Output of a DFT surrogate for real and hypothetical materials

Crystal, Symmetry, Case, Method, Remark, Result
a-ZnO-In2O3-SnO2 (molar ratio 65.1:18.3:16.6), -, -, ML-r2SCAN+rVV10, a learned potential made the glass, formation energy -1.66 eV atom⁻¹
ZnGa(CN2)N, Pmna, -, ML-HSE, -, high-frequency relative permittivity 4.03
"a-SrO–Al2O3–La2O3 (60.1 mol% SrO, 28.7 mol% Al2O3, 11.2 mol% La2O3)", -, -, ML-r2SCAN with HSE06's shift, a learned potential made the glass; this method failed a lab check, estimated band gap energy by the Tauc method 5.12 eV
"AlGaSb (Al content 50%)/InAlAs (In content 87.5%) heterojunction, strained to In0.875Al0.125As (001)", -, -, ML-HSE06 with spin–orbit coupling, this method failed a lab check, valence-band edge of Al0.5Ga0.5Sb above that of In0.875Al0.125As 0.54 eV
NaV3Ga2Mo3O14, P-1, -, ML-r2SCAN+U, -, estimated VBM–CBM gap 0.89 eV
CsSr(NH2)3, C2/c, -, ML-r²SCAN, -, ΔE_f -0.53 eV atom⁻¹
CaAgSb, Pnma, "carbon replacing antimony (C_Sb), under the most favorable growth conditions for the defect", ML-r2SCAN with HSE06 band edges, further charges may be stable, defect formation enthalpy with the Fermi energy at midgap 3.22 eV
K5Na3Mo4O16, P1, hydrogen in an interstitial position (H_i), ML-HSE, further charges may be stable, acceptor level (0/−) above E_v 4.99 eV
Ca4P6O19, P-1, "chlorine replacing oxygen (Cl_O), under the most favorable growth conditions for the defect", ML-r2SCAN with HSE06 band edges, further charges may be stable, defect formation enthalpy with the Fermi energy at midgap 1.72 eV
Sc5Os2O12, C2/m, oxygen-on-scandium antisite defect (O_Sc), ML-DD-RSH-CAM, further charges may be stable, acceptor level (0/−) above E_v 1.48 eV
Y2ZnGa, P21/m, (10-1) surface, ML-r²SCAN, -, WF 2.96 eV
Na2HgCl4, P4/ncc, "(100)-oriented surface, from the bulk band edges", ML-r²SCAN, -, ionization energy 7.19 eV
amorphous S92Ta8 oxynitride with 40% N, -, -, ML-r²SCAN, a learned potential made the glass, estimated E_g including tail states 2.36 eV
film of Al(001) on KCl(110) (rock salt structure), -, -, ML-r2SCAN+rVV10, this method failed a lab check, work of interfacial separation per unit area 0.29 J m-2
VPt12In3, P4/mmm, -, ML-r²SCAN, -, ΔE_f -0.46 eV atom⁻¹
a-Na0.61P0.39O0.48N0.54, -, -, ML-r²SCAN, a learned potential made the glass, zero-frequency dielectric constant 7.9